Machine-learning estimates, not calculations

* diamond (C), Si–N defect pair (Si_C–N_C): ML-estimated HSE06 hybrid DFT E_bind for neutral pair from neutral constituents (positive = bound) 1 eV
* rhombohedral LaAlO₃, Mn–Sb defect pair (Mnᵢ–Sb_La): surrogate HSE06 hybrid DFT E_bind for Sb_La•• + Mnᵢ••• -> (Sb_La-Mnᵢ)••••• (positive = bound) -0.2 eV
* cubic In₂O₃, C–Y defect pair (Cᵢ–Y_In): ML-HSE06 hybrid DFT E_bind for n-type limit, E_F = E_c (positive = bound) 0.25 eV
* beta-Ga₂O₃, Si–Mo defect pair (Si_Ga–Mo_Ga): estimated HSE06 hybrid DFT E_bind for neutral pair from neutral constituents (positive = bound) 0 eV
* monoclinic ZrO₂, migration of the Cu_Zr–V_Zr pair, net charge -6: ML-HSE06 hybrid DFT migration barrier 2.33 eV
* GaP (F-43m), Pd migration by the interstitial mechanism, zinc-blende, charge +2: ML-estimated r2SCAN meta-GGA migration barrier 0.85 eV
* alpha-Al2O3 (R-3c), C on Al's site next to Fe on Al's site: ML-estimated HSE06 hybrid DFT E_bind for neutral pair from neutral constituents (positive = bound) 1.79 eV
* diamond cubic Si (Fd-3m), interstitial Co next to interstitial Mn: surrogate HSE06 hybrid DFT E_bind for Coᵢ• + Mnᵢ• -> (Coᵢ-Mnᵢ)•• (positive = bound) 0.06 eV
* wurtzite ZnO, interstitial Ti (Tiᵢ) diffusion, net charge +4: ML-predicted r2SCAN meta-GGA migration barrier 1.42 eV
* cubic CaF₂, Nb–Al defect pair (Nb_Ca–Al_Ca): ML-predicted HSE06 hybrid DFT (remark: shallow levels aren't counted) charge-state transition level (2+/3+) referenced to the VBM 3.99 eV
* InGaZnO4 (P2/m), As on O's site next to a vacancy of O, an ordered alloy: ML-estimated HSE06 hybrid DFT E_bind for E_F = E_v + E_g/2 (positive = bound) 0.56 eV
* hexagonal BN, Sb–Mo defect pair (Sb_B–Mo_B): surrogate HSE06 hybrid DFT E_bind for neutral pair from neutral constituents (positive = bound) 0.93 eV